Machine-learning estimates, not calculations

[ML-HSE06] HfO2 [Pca21], Nb on Hf's site next to interstitial K: E_bind ((Nb_Hf-K_i)^4- formed from Nb_Hf^3- + K_i^-, positive means attraction) = 1.18 eV
[ML-predicted HSE06] alpha-CaF2, (Na_Ca–As_Ca) defect complex: E_bind ((As_Ca-Na_Ca)^4- formed from As_Ca^3- + Na_Ca^-, positive means attraction) = -0.89 eV
[ML-HSE06] α-quartz SiO2 [P3221], (Fe_i–C_Si) defect complex: E_bind (EF at the CBM, positive means attraction) = 2.11 eV
[ML-HSE06] h-BN [P63/mmc], La on B's site next to interstitial F: E_bind ((La_B-F_i)^- formed from La_B^0 + F_i^-, positive means attraction) = 1.52 eV